Estimated by a model fitted to DFT

{"compound": "BN", "space_group": "F-43m", "system": "Y on the B site next to a Co interstitial", "method": "surrogate HSE06", "binding energy of the pair in charge state +2 [eV]": 0.69}
{"compound": "polar orthorhombic HfO2", "space_group": "Pca21", "system": "Lu on the Hf sublattice as a nearest neighbour of the O vacancy", "method": "estimated HSE06", "defect-pair binding energy for Lu_Hf(-1) + v_O(-2) → Lu_Hf–v_O(-3) [eV]": -0.13}
{"compound": "zinc-blende AlAs", "system": "nearest-neighbor pair of a Ni interstitial and interstitial Co", "method": "ML-predicted HSE06", "remark": "shallow levels aren't counted", "(+1/0) level measured from the valence band maximum [eV]": 1.92}
{"compound": "β-Si3N4", "system": "Ba_Si-P_Si pair", "method": "estimated HSE06", "binding energy at E_F = mid-gap [eV]": 1.84}